Estimates, from a fitted model

Columns: ML-estimated formation enthalpy [eV/atom]; ML-estimated volume per atom [Å^3]; ML-estimated linear thermal expansion coefficient [10⁻⁶/K]
In2 O4 Zn1: -1.89, 12.6, 7.5
ZrCu3S2: -0.77, 15.7, 13.6
Eu1 Pd13: -0.18, 15.8, 11.6
ErGaO3: -3.14, 11.8, 8.6
O4 Ru1: -0.64, 15.6, 39.9
Mn1 Nd2 Ni1 O6: -2.81, 11.3, 10.5
ErCsTe2: -1.57, 38, 17.8
Cu1 La1: -0.15, 24, 14.6
Zr5As3: -1.15, 19.6, 10.1
Ga1 H3: 0.17, 13.2, 27.1
F4 Lu1: -3.69, 12.9, 15.3
C6 Co2 K6 O15 Rb2: -1.76, 15.3, 23.7
Al1 Cr1: -0.16, 13.5, 12.4
Br5 Cs1 Ge2: -1.00, 34, 34.6
In1 Na1 O8 Pd6: -0.93, 11.6, 9.6
Mn4O11: -1.19, 12.6, 16.7
KH3SO5: -1.52, 12.0, 31.4
Cs2Se: -1.32, 44, 34.9
Ca1 Cl4 Mg1: -2.48, 25, 20.9
GdMgN4 (F-43m): -0.66, 12.1, 10.9
Nb2 Zn1: -0.08, 16.8, 9.1
Ge1 Ni2: -0.31, 11.6, 14.7
Er1 Gd1 I6: -1.57, 42, 22.4
H4 N1 O5: -0.57, 9.5, 36.2
cubic Cl6 La1 Na1 Rb2 (Fm-3m): -2.44, 32, 30.7
Co1 Cu1: 0.07, 11.5, 14.8
O3 Sn2: -1.73, 15.9, 13.7
orthorhombic Cr2 Ge1 O4 (Fddd): -2.05, 11.2, 8.3
Na2.81Sb0.4Se0.19: -0.40, 32, 44.7
Cd1 Cl6 Ge1: -1.18, 26, 23.9
orthorhombic La0.98Fe0.8Mn0.2O3 (Pnma): -2.88, 12.1, 10.2
Ni(FePd)6: -0.12, 13.4, 13.3